Surrogate-model predictions

According to ML-estimated r²SCAN+rVV10, the monoclinic TiS3(001)/rhombohedral CaPtF6(01-12) interface has an interfacial work of separation of 0.25 J/m2.
According to ML-estimated r²SCAN+rVV10, the Heusler Co2FeSi(100)/hexagonal Nb4AlC3(0001) interface has an interfacial work of separation of 5.07 J/m2.